Rough figures, taken from calculations and perturbed at random

{"formula": "monoclinic HfO2", "sg": "P2_1/c, #14", "case": "pair made of In incorporated on the Hf sublattice and S incorporated on the O sublattice", "xc": "approximate HSE06", "remark": "In_Hf–S_O(+5) can rearrange into a lower defect; In_Hf–S_O(+5) may not be converged; a level of In_Hf–S_O may be missing", "(+5/+3) transition level above the valence band [eV]": 1.24}
{"formula": "HfZrO4", "sg": "Pc, #7", "case": "pair made of Y incorporated on the Zr sublattice and a vacancy on the O sublattice, an ordered alloy", "xc": "approximate HSE06", "(+1/0) donor level above the valence band [eV]": 3.78}
{"formula": "m-ZrO2", "case": "pair made of N incorporated on the O sublattice and Y incorporated on the Zr sublattice", "xc": "approximate HSE06", "(+3/+1) transition level above the valence band [eV]": 1.63}
{"formula": "α-quartz SiO2", "sg": "P3_221, #154", "case": "pair made of B incorporated on the Si sublattice and C incorporated on the O sublattice", "xc": "approximate HSE06", "remark": "B_Si–C_O(-3) has rearranged away from the named sites; B_Si–C_O(-3) may not be converged", "(-2/-3) triple acceptor level above the valence band [eV]": 6.29}